Surrogate-model predictions

ML-HSE06 gives Ga on As's site next to interstitial vanadium (V, which isn't a vacancy) in zinc-blende GaAs (space group F-43m) (remark: shallow levels aren't counted) a (+/0) charge transition level below the CBM of 0.98 eV.
ML-predicted HSE06 predicts that Sr substituting for Hf paired with an extra, interstitial Ni atom in monoclinic HfO2 (remark: shallow levels aren't counted) has a +1/0 thermodynamic level below the CBM of 4.23 eV.
ML-estimated HSE06 predicts that a P atom occupying a C site beside Be substituting for Si in 3C-SiC (remark: shallow levels aren't counted) has a ε(+1/0) measured down from the conduction band edge of 2.08 eV.